At the ML-r2SCAN+U level, MnSnTeO6 (space group P-31c) (at 300 K) shows a κL (isotopically pure) of 8.2 W m⁻¹ K⁻¹.